Estimates, from a fitted model

# ML-estimated melting point [kelvin]; ML-estimated highest phonon frequency [cm⁻¹]
SbS₂, 813 427
CuGe₂, 744 246
RbDyCdTe₃, 1302 166
EuZn₂, 966 173
Ag3Dy2KSe5, 1312 203
K₆Mn₂Co₂O₉, 1248 685
Tl₂Sn₃Cl₁₄, 465 335
V₂BiI₇O₆, 689 880
ErScO₃, 2398 663
Tl₄InTe₃, 841 136
Gd₂SBr₄, 1101 276
NaTmF4, 1177 442
EuBr₃, 879 183
Li2GePt, 1301 439
Cs₃PrI₆, 950 130
cubic ZrMn (Pm3̄m), 1652 226
GeSb₂, 802 218
monoclinic ReI₄ (P2/c), 679 225
hexagonal TiSr (P6₃/mmc), 1145 212
Sc5SnS4, 2210 323
Ba₃Ag₆P₂Se₁₁, 1114 390
NiP2O6, 1331 1269
Te3Pd4Pb, 1127 190
Zr3Ge2, 2519 282
KCdI3, 640 162
Ni₃Sn₂Se₂, 1009 258
Na₂LiSb, 1011 327
EuMgNi2Ge2, 1319 302
K5CeOsBr12, 744 234
Cr₃.₉Pt₀.₁, 2068 322
Rb₂S₁₁BiAgAs₂, 797 484
Dy₂FeClO₆, 1402 816